# A fitted model's guesses for materials that may not exist

We ran ML-r2SCAN on Ba(HF2)2 in Fddd and found that its binding energy of the electron polaron is 258 meV.
When K2LiTaSe4 in Fddd is calculated with ML-r²SCAN+rVV10 and r²SCAN, the binding energy of the electron polaron is 67 meV.
We ran ML-r2SCAN on Rb4Si5O12 in P4/nnc and found that its binding energy of the electron polaron is 160 meV.
When Ga2AlSb3 in I-4m2 is calculated with ML-r²SCAN+rVV10 and r²SCAN, the binding energy of the electron polaron is 1 meV.
When SrEr2S4 in Pnma is calculated with ML-r2SCAN, the binding energy of the electron polaron is 61 meV.
We ran ML-r2SCAN on GaZrTaO6 in P42nm and found that its binding energy of the electron polaron is 243 meV.
When NiGeO3 in P-1 is calculated with ML-r2SCAN, the binding energy of the electron polaron is 87 meV.
We ran ML-r2SCAN on HfMg2Zn4SiCN8 in P-3m1 and found that its binding energy of the electron polaron is 84 meV.
We ran ML-r²SCAN+rVV10 and r²SCAN on Rb6ZnO4 in P6_3mc and found that its binding energy of the electron polaron is 92 meV.
We ran ML-r2SCAN on NaCaAlGe4O11 in P-1 and found that its binding energy of the electron polaron is 138 meV.
When Ba2TiO4 (barium orthotitanate) in P6_3 is calculated with ML-r²SCAN+rVV10 and r²SCAN, the binding energy of the electron polaron is 162 meV.
We ran ML-r²SCAN+rVV10 and r²SCAN on Ba2NCl in R-3m and found that its binding energy of the electron polaron is 101 meV.
When Bi2Si2O7 in C2/m is calculated with ML-r2SCAN, the binding energy of the electron polaron is 139 meV.
We ran ML-r²SCAN+rVV10 and r²SCAN on CoP2S6 in R3 and found that its binding energy of the electron polaron is 15 meV.
When CaLaMgNbO6 in Pc is calculated with ML-r2SCAN, the binding energy of the electron polaron is 333 meV.
We ran ML-r2SCAN on YInCO in P6_3mc and found that its binding energy of the electron polaron is 46 meV.